Learned estimates of DFT results for materials that may not exist (not calculations):

When the (100) surface of Ti3Co2Rh (space group P4/mmm) is calculated with ML-DFT (r2SCAN), the work function φ is 3.90 eV.
We ran ML-HSE06 on a learned potential's paths on gallium diffusion via vacancies in GaScAs₂ (space group #26) (ion charge: 2, path: the easiest) and found that its activation energy for migration is 0.96 eV.
We ran ML-r2SCAN+rVV10 on monolayer ZrS3 on TaS2 and found that its energy per unit area to separate the interface into unrelaxed slabs is 0.28 J m-2.
We ran ML-r2SCAN with HSE06's shift on amorphous Ge39Sb23Se38 (remark: a learned potential made the glass; this method failed a lab check) and found that its estimated optical band gap Eg from the Tauc plot is 0.53 eV.
We ran ML-r2SCAN+rVV10 with HSE06 band edges on a Fm-3m Ir(111) contact to P4/nmm SrHCl(001) (remark: this method failed a lab check) and found that its n-type barrier height is 2.73 eV.
When NiLa₂ (space group #2) is calculated with ML-DFT (r2SCAN), the plasma energy ħω_p is 2.39 eV.
We ran ML-DFT (r2SCAN) on a Sn₃Si gate on amorphous HfO₂ (remark: a learned potential made the glass; this method failed a lab check) and found that its effective work function is 4.07 eV.
When ZnAgSc₂ (space group #225) is calculated with ML-DFT (r2SCAN), the plasma energy ħω_p is 4.68 eV.
We ran ML-r2SCAN+rVV10 with HSE06 band edges on BiOI monolayer/Pd(110) (remark: this method failed a lab check) and found that its n-type barrier height is -0.23 eV.
We ran ML-r2SCAN and r2SCAN+rVV10 on SrCl₂ (space group #58) and found that its low-frequency dielectric constant is 5.95.
We ran ML-r2SCAN+rVV10 on ordered Mg₀.₇₅Zn₀.₂₅Te (space group #1) and found that its bulk modulus B0 is 41.1 GPa.
When the Ge₀.₉₃₇₅Si₀.₀₆₂₅/Si interface, pseudomorphic on Ge(001) is calculated with ML-HSE06+SOC (remark: this method failed a lab check), the VBM of the first layer relative to the second layer is 0.48 eV.
We ran ML-DFT (r2SCAN) on Co₂TaZr₂ (space group #71) and found that its plasma energy ħω_p is 3.83 eV.
When Pd₆ZrMn₂ (space group #69) is calculated with ML-DFT (r2SCAN), the bulk modulus B0 is 155 GPa.
We ran ML-RPBE on Th₅GeTe₄(001) (space group #87) and found that its ΔE_ads(NH₂) at the RPBE level is -0.81 eV.
We ran ML-r2SCAN with HSE06 band edges on substitutional niobium on the titanium site in TiS₂ (space group #61) (growth conditions giving the lowest defect formation energy) (remark: further charges may be stable) and found that its formation energy with the Fermi level at midgap is 0.38 eV.